All values below are estimates from a machine-learned model of what the named method would give, not calculations or measurements. Some random noise has been added.

Here the neutral-interstitial binding energy for the niobium interstitial bound to a monovacancy with four C substituted in its first shell in germanium is given by surrogate HSE06 as 4.8 eV.
Surrogate HSE06 puts the E$_{bind}$ (neutral pair from neutral constituents, positive = bound) for substitutional Ge complexed with substitutional Cl in silicon (Si) at 0.5 eV.
System: a Cr_Si-Sc_i pair in silicon-I; functional: surrogate HSE06; pairing energy (> 0 is attractive) for neutral defects: 1.91 eV.
For a complex of substitutional H on the O site and a Sc interstitial defect in B4 ZnO, the surrogate HSE06 binding energy for neutral pair from neutral constituents (energy released on pairing) is about 0.34 eV.
This section concerns a-B₀.₉Hf₀.₁O₁.₅₅ on Si(100) with a single tantalum interstitial at the interface (remark: an idealized interface; a learned potential made the glass), whose interface segregation energy in surrogate r2SCAN is -0.1 eV.
If surrogate HSE06 is used for Cu on Ge's site next to interstitial Ta in diamond-cubic Ge (Fd-3m), the resulting pairing energy (positive means attraction) for neutral defects is about 2.51 eV.
The surrogate HSE06 functional places the binding energy (positive if they attract) (between neutral defects) for interstitial C next to interstitial Ti in diamond-cubic Ge (Fd-3m) at 2.4 eV.
For the total cluster binding energy of the dopant-decorated vacancy C3PV in diamond-cubic germanium (#227) (remark: all defects neutral), surrogate HSE06 yields 2.17 eV.
The surrogate r2SCAN data give the dopant segregation energy for the a-CaO/Si(100) interface with one titanium atom in an interstitial position (remark: an idealized interface; a learned potential made the glass) as -0.3 eV.
Method: surrogate HSE06; property: attachment energy (one extra neutral interstitial joining a neutral cluster, positive if bound); structure: the complex formed when the titanium interstitial joins the S4V complex in diamond-cubic Ge (Fd-3m); value: about 2.6 eV.
The table lists the surrogate HSE06 binding energy E_b (isolated defects minus complex) for neutral defects for Ca_Ge–Fe_i in α-germanium as 1.9 eV.
At the surrogate HSE06 level, the E<sub>bind</sub> for neutral pair from neutral constituents (energy released on pairing) for the complex formed by the Cl interstitial and a Sb substitutional in diamond cubic silicon is 0.9 eV.
